Surrogate-model predictions

P-3m1 CaMg2Bi2(0001) on P63/mmc LaSeF(0001) was studied in ML-estimated r2SCAN+rVV10, where its work of separation W_sep equals 0.78 J/m².
P63/mmc Zn(0001) on Pbcn W2C(111) was studied in ML-estimated r2SCAN+rVV10, where its work of separation W_sep equals 3.06 J/m².
Within ML-estimated r2SCAN+rVV10, Pm3̄n Nb₃Te(100) on an Immm CsO(010) substrate (remark: this method failed a lab check: work of separation) is found to have a work of separation W_sep of 1.57 J/m².
P4̄2₁c Pd₄S(100) on a P2₁/c Pd₇Se₂(101̄) substrate was studied in ML-estimated r2SCAN+rVV10, where its work of separation W_sep equals 2.92 J/m².